None of the values below was calculated or measured; each is a machine-learned estimate of what the named method would yield. Some random noise has been added.

The pair binding strength (energy by which the neutral pair lies below its separate neutral constituents) for one Cl atom in an interstitial position immediately neighbouring Mn at a site normally held by C in C, according to ML-estimated HSE06, is 2.8 eV.
According to ML-estimated HSE06, the cumulative binding energy for a single N3BV defect in Si (remark: all defects neutral) equals 8.11 eV.
In the ML-estimated HSE06 description of the nearest-neighbour configuration of the Sr_Si substitutional defect and an extra Hf atom between lattice sites in silicon (remark: all defects neutral), the defect-pair binding energy is 2.68 eV.
This section concerns Pb(111) on rock salt-type NaCl(001) with C impurities at 1.2e15 cm⁻² between them (remark: not checked against measurements), whose relaxed separation work in ML-estimated r2SCAN is 0.1 J/m².
When Te occupying one Si site placed at the Mo3Ge-on-Si(111) interface (remark: an idealized interface) is treated with ML-estimated r2SCAN, the interface segregation energy (referenced to the dopant inside the semiconductor, negative if the best interface site attracts it) is -1.2 eV.
Note on Cu at an interstitial site at the Yb3Ge5/SiGe(001) interface (remark: an idealized interface): dopant segregation energy (best interface site relative to the semiconductor interior, negative if the interface is preferred) with ML-estimated r2SCAN is -2.3 eV.
Modelling silicon with one Sc atom in an interstitial position sitting right next to substitutional Ca on the Si site with ML-estimated HSE06, one finds that the pair dissociation energy (energy needed to split the neutral pair into isolated neutral defects) is 2.9 eV.
ML-estimated HSE06 | the 1NN complex of Ni at a site normally held by Y with an empty Y lattice site in Y2O3 (Ia-3) | association energy (energy released on pairing, with all species neutral) | 0.4 eV
